| formula | space group | functional | remark | result |
|---|---|---|---|---|
| Ge<sub>10</sub>N<sub>12</sub>Sb<sub>8</sub>Ti<sub>5</sub> | P4<sub>1</sub>22 | ML-PBEsol | - | shear modulus 40.1 GPa |
| amorphous Si<sub>0.55</sub>Al<sub>0.32</sub>Y<sub>0.13</sub>O<sub>1.775</sub> | - | ML-r2SCAN | a learned potential made the glass | formation energy per atom -3.09 eV per atom |